Estimates, from a fitted model

Columns: ML-estimated thermal conductivity λ [W m⁻¹ K⁻¹]; ML-estimated melting temperature [K]; ML-estimated formation enthalpy [eV/atom]; ML-estimated incompressibility [GPa]; ML-estimated average atomic volume [Å³/atom]
NdZnSb₂BrO₇ is 2.4 1547 -2.08 78 15.45
Ca₄.₈₅Nd₀.₁₅P₃O₁₂F is 2.0 1939 -3.36 96 12.52
Sn3As2S8 is 1.3 868 -0.41 22.1 23.9
Ho2Ti4SO14 is 2.2 1650 -3.16 136 11.96
AsCl₄BePO₄ is 2.1 525 -1.67 14.6 19.87
Eu2C(NBr)2 is 2.2 1121 -1.56 34.7 22.8
AlS is 12 1374 -1.22 31.9 20.9
Sn₀.₉₇Ti₀.₀₃Se is 1.3 1020 -0.46 34.0 26.7